Machine-learning estimates for possibly hypothetical materials (not first-principles results):

ML-r²SCAN+rVV10 gives PbCeBr6 (C2/m) a volume of 35.8 Å³/atom.
ML-r²SCAN+U predicts that monoclinic NiZnInF6 (Pm, No. 6) has a distance to the next valence band of its spin of 0.597 eV.
ML-r2SCAN gives Ho2SnNbO6 (C2/m) a cohesive energy with spin-orbit coupling of 6.52 eV/atom.
ML-r2SCAN predicts that tetragonal PdIr4Mo2MnLa4 (P-4m2, No. 115) has a permittivity at 633 nm (ε1) of 3.4.